crystal  symmetry  case  method  remark  result
hexagonal HfO9Si3Tl2  P6_3/m  temp. 300 K  ML-DFT (r2SCAN)  -  lattice thermal diffusivity 0.49 mm²/s
Ti2MnSn2O10  R-3  O vacancy, in the growth that favours it most  ML-r2SCAN with HSE06 band edges  further charges may be stable  formation energy with Fermi level at valence band top (charge +2) -2.90 eV
tetragonal LiSrTe2  I4/mmm  -  ML-r2SCAN+rVV10  -  formation energy with spin-orbit coupling -1.41 eV/atom
monoclinic AgH14C18N3O5  P2_1/c  -  ML-r2SCAN+rVV10  -  distance to the next valence band 0.009 eV
monoclinic Mo4Si8Zn  C2/m  -  ML-DFT (r2SCAN)  -  reflectance (dip in reflectance) 44.4 %
orthorhombic O7Ra2Sr2  Cmmm  -  ML-r2SCAN+rVV10  -  Young's modulus 101 GPa
tetragonal BeLiN  I4_1/acd  -  ML-hybrid DFT (HSE06)  -  estimated least direct gap 4.00 eV
tetragonal Al4Cu3Rh  P4/mmm  -  ML-DFT (r2SCAN)  -  resistivity times mean free path 14.2 ×10⁻¹⁶ Ω m²
tetragonal GeNi12Ti3  P4/mmm  -  ML-DFT (r2SCAN)  -  interband ε2 (1.5 eV) 58.5
orthorhombic Ca2CoCuS4  Amm2  -  ML-DFT (r2SCAN)  -  elastic constant (C12) 38 GPa
rhombohedral Cr3N24S6Zn  R3  -  ML-r2SCAN+U  -  elastic constant (C44) 18.4 GPa
tetragonal AgBi2Fe3Pd4  P-4m2  -  ML-DFT (r2SCAN)  -  mean sound speed 1.65 km/s